compound, space group, case, theory, remark, result
Im-3m Nb(110) on P-4m2 InGaAs2(100) [zincblende (110)], -, -, ML-r2SCAN+rVV10 with HSE06 band edges, this method failed a lab check, n-type Schottky barrier height -0.12 eV
MnCu5Au4, C2/m, -, ML-HSE06 hybrid DFT, -, predicted energy band gap 0.00 eV
(010) C5 Ni1 Ti7 surface, "Cmcm, #63", -, ML-RPBE, -, *CO adsorption energy ΔE from RPBE -2.44 eV
amorphous Hf0.8N0.2O1.6/GaN interface, -, -, ML-r2SCAN with hybrid band edges, a learned potential made the glass; this method failed a lab check, CBO (Hf0.8N0.2O1.6 relative to GaN) 1.62 eV
"a-TiO2-Ta2O5-Sc2O3 (15.5 mol% Ta2O5 and 13.5 mol% Sc2O3, balance TiO2)", -, -, ML-r2SCAN meta-GGA, a learned potential made the glass, static relative permittivity ε_r 25.1
amorphous Co39Si36Sc19Ta6 oxynitride with 13% N, -, -, an ML model of a learned potential, -, volumetric mass density 3.76 g cm⁻³
Mo (molybdenum), "Im-3m, #229", dilute Nb solute, ML-r2SCAN meta-GGA, -, ΔH_sol (elemental solute reference) -0.48 eV
Al1 O5 Sr1 Ta1, "C2/c, #15", T = 300 K, ML-r2SCAN meta-GGA, -, monoisotopic lattice thermal conductivity 4.4 W/(m K)
In (indium), "I4/mmm, #139", dilute Ru solute, ML-r2SCAN meta-GGA, -, ΔH_sol (elemental solute reference) 1.27 eV
a-Si0.52Sr0.38Ta0.1OxNy (N/(N+O) = 0.18), -, -, an ML model of a learned potential, -, volumetric mass density 3.97 g cm⁻³
SnSbAsF12, P-1, -, ML-HSE06 hybrid DFT, -, ion-clamped dielectric constant 2.19
SmGaS3, P42/mmc, -, ML-r2SCANh, without LO-TO splitting, top zone-centre optical mode 415 cm^-1
a-Zr0.76La0.14Si0.1O1.93, -, -, ML-r2SCAN meta-GGA, a learned potential made the glass, static relative permittivity ε_r 21.9
Al3 Ni4, "P6/mmm, #191", "Al and Ni on each other's sites, charge: 0", ML-r2SCAN meta-GGA, -, site-exchange energy for two neighboring atoms 1.46 eV
Cu1 Lu1 Te2, "I-42d, #122", interstitial lutetium, ML-r2SCAN+rVV10 with HSE06 band edges, further charges may be stable, (+/0) CTL above the VBM 1.57 eV
K2Ti2S5, C2/c, (42-1) surface, ML-r2SCAN meta-GGA, -, OH adsorption energy (r2SCAN) 0.42 eV